Values estimated by a neural network for known or invented materials (not calculations).

formula	theory	result
WSe2(0001)/ZrSe2(0001), fit 2	ML-r2SCAN+rVV10 with HSE06 band edges	valence-band edge of WSe2 above that of ZrSe2 0.53 eV
Ca3WO6(001)/SrY2O4(001), fit 2	ML-r2SCAN+rVV10 with HSE06 band edges	valence-band edge of Ca3WO6 above that of SrY2O4 -0.50 eV
MgF2(110)/HfSe3(001)	ML-r2SCAN+rVV10 with HSE06 band edges	valence-band edge of MgF2 above that of HfSe3 -5.71 eV
CaS(100)/BeO(10-10)	ML-r2SCAN+rVV10 with HSE06 band edges	valence-band edge of CaS above that of BeO 2.66 eV